Surrogate-model predictions

With ML-predicted r²SCAN+rVV10, we obtain for FeNi<sub>3</sub>(100) [Pm-3m] with a TiSi<sub>2</sub>(001) [Fddd] overlayer a work per unit area to separate the interface into two free surfaces of 5.17 J/m2.

Calculations on YPd<sub>3</sub>(111) [Pm-3m] with a NiSi<sub>2</sub>(111) [Fm-3m] overlayer with ML-predicted r²SCAN+rVV10 yield a work per unit area to separate the interface into two free surfaces of 2.94 J/m2.

With ML-predicted r²SCAN+rVV10, we obtain for GeTe(111) [Fm-3m] with a Ru(0001) [P6<sub>3</sub>/mmc] overlayer (remark: this method failed a lab check: work of separation) a work per unit area to separate the interface into two free surfaces of 2.68 J/m2.

Calculations on TaO<sub>2</sub>(100) [P4<sub>2</sub>/mnm] with a ScNi<sub>2</sub>(110) [Fd-3m] overlayer with ML-predicted r²SCAN+rVV10 yield a work per unit area to separate the interface into two free surfaces of 2.34 J/m2.